Estimates from a network trained on simulations for known or invented materials (not simulated directly)

Interstitial H (H_i) in ZnSnAs2 in I-42d, tetragonal (at the defect's most favorable μ limit) was studied in ML-r²SCAN with HSE06 band edges (remark: further charges may be stable), where its formation energy with Fermi level in mid gap equals 1.49 eV.
As on Se's site in GeSe2 in I-42d (in the growth that favours it most) was studied in ML-r²SCAN+rVV10 with HSE06 band edges (remark: further charges may be stable), where its formation energy with Fermi level in mid gap equals 0.89 eV.
Antisite Ca on the Ga sublattice (Ca_Ga) in Ca2Ga2O5 in Fm-3m, cubic (at the defect's most favorable μ limit) was studied in ML-r²SCAN with HSE06 band edges (remark: further charges may be stable), where its formation energy with Fermi level in mid gap equals 1.15 eV.
Interstitial Ga in SrZnIrO5 in C2/c was studied in an ML model of the study of a defect (r²SCAN, against HSE06's band edges, with one trapped carrier's self-interaction removed) (remark: further charges may be stable), where its defect's formation energy in mid-gap, under the growth that favours it equals 1.15 eV.
Within ML-r²SCAN with HSE06 band edges, O vacancy in Zr2SnO5 in P4/mmm (in the growth that favours it most) (remark: further charges may be stable) is found to have a formation energy with Fermi level in mid gap of 1.54 eV.
Within ML-r²SCAN with HSE06 band edges, an O self-interstitial (O_i) in BaCu2VO5 in P2_12_12_1, orthorhombic (at the defect's most favorable μ limit) (remark: further charges may be stable) is found to have a formation energy with Fermi level in mid gap of 1.36 eV.
A substitutional P impurity at the S site (P_S) in ordered MgSe0.8S0.2 in Immm, orthorhombic (at the defect's most favorable μ limit) was studied in ML-r²SCAN with HSE06 band edges (remark: further charges may be stable), where its formation energy with Fermi level in mid gap equals 0.34 eV.
Interstitial Ga (Ga_i) in TeF4 in P2_12_12_1, orthorhombic (at the defect's most favorable μ limit) was studied in ML-r²SCAN with HSE06 band edges (remark: further charges may be stable), where its formation energy with Fermi level in mid gap equals 2.36 eV.
Mn on Sn's site in MgCdSn2P4 in I-4 was studied in an ML model of the study of a defect (r²SCAN, against HSE06's band edges, with one trapped carrier's self-interaction removed) (remark: further charges may be stable), where its defect's formation energy in mid-gap, under the growth that favours it equals 1.51 eV.
A substitutional Zr impurity at the La site (Zr_La) in La3Au3Bi4 in I-43d, cubic (at the defect's most favorable μ limit) was studied in ML-r²SCAN+rVV10 with HSE06 band edges (remark: further charges may be stable), where its formation energy with Fermi level in mid gap equals 0.88 eV.
Within an ML model of the study of a defect (r²SCAN, against HSE06's band edges), interstitial P (P_i) in MgGa2O4 in P2/c, monoclinic (remark: further charges may be stable) is found to have a defect's formation energy in mid-gap, under the growth that favours it of 3.52 eV.
Within ML-r²SCAN with HSE06 band edges, antisite Cl on the F sublattice (Cl_F) in Ba(PF6)Cl in R3m, rhombohedral (at the defect's most favorable μ limit) (remark: further charges may be stable) is found to have a formation energy with Fermi level in mid gap of 0.55 eV.
Within ML-r²SCAN with HSE06 band edges, a substitutional As impurity at the Si site (As_Si) in CaSiN2 in Pbca, orthorhombic (at the defect's most favorable μ limit) (remark: further charges may be stable) is found to have a formation energy with Fermi level in mid gap of 2.13 eV.
A substitutional Cl impurity at the O site (Cl_O) in InBO3 in R-3c, rhombohedral (at the defect's most favorable μ limit) was studied in ML-r²SCAN with HSE06 band edges (remark: further charges may be stable), where its formation energy with Fermi level in mid gap equals 1.94 eV.
Sr vacancy in Sr3Lu2SnS7 in Pm-3m (in the growth that favours it most) was studied in ML-r²SCAN with HSE06 band edges (remark: further charges may be stable), where its formation energy with Fermi level in mid gap equals -0.59 eV.
A substitutional Zr impurity at the Nb site (Zr_Nb) in Cu3NbTe4 in P-43m, cubic (at the defect's most favorable μ limit) was studied in ML-r²SCAN with HSE06 band edges (remark: further charges may be stable), where its formation energy with Fermi level in mid gap equals 0.10 eV.
Within ML-r²SCAN with HSE06 band edges, a vacant O site (Va_O) in Sc3Al5O12 in Ia-3d, cubic (at the defect's most favorable μ limit) (remark: further charges may be stable) is found to have a formation energy with Fermi level in mid gap of -0.30 eV.
Li on Ga's site in In2GaF5 in C2/c (in the growth that favours it most) was studied in ML-r²SCAN+rVV10 with HSE06 band edges (remark: further charges may be stable), where its formation energy with Fermi level in mid gap equals 0.83 eV.
Within an ML model of the study of a defect (r²SCAN, against HSE06's band edges), a substitutional Ga impurity at the Si site (Ga_Si) in SiC in P6_3mc, hexagonal (remark: further charges may be stable) is found to have a defect's formation energy in mid-gap, under the growth that favours it of 1.18 eV.
Within ML-r²SCAN+rVV10 with HSE06 band edges, a substitutional Al impurity at the Mg site (Al_Mg) in MgHg2Se3 in Imm2, orthorhombic (at the defect's most favorable μ limit) (remark: further charges may be stable) is found to have a formation energy with Fermi level in mid gap of -0.51 eV.
Within ML-r²SCAN with HSE06 band edges, a substitutional N impurity at the O site (N_O) in LiNaLaNbO5 in P4/nmm, tetragonal (at the defect's most favorable μ limit) (remark: further charges may be stable) is found to have a formation energy with Fermi level in mid gap of 1.60 eV.
Within an ML model of the study of a defect (r²SCAN, against HSE06's band edges, with one trapped carrier's self-interaction removed), interstitial Au in BaTiO3 in P63/mmc (remark: further charges may be stable) is found to have a defect's formation energy in mid-gap, under the growth that favours it of 5.12 eV.
A substitutional Ga impurity at the Ge site (Ga_Ge) in CaGe4O9 in C2, monoclinic (at the defect's most favorable μ limit) was studied in ML-r²SCAN with HSE06 band edges (remark: further charges may be stable), where its formation energy with Fermi level in mid gap equals 1.06 eV.
Interstitial Mg in CoAs3 in Im-3 was studied in an ML model of the study of a defect (r²SCAN, against HSE06's band edges) (remark: further charges may be stable), where its defect's formation energy in mid-gap, under the growth that favours it equals 2.23 eV.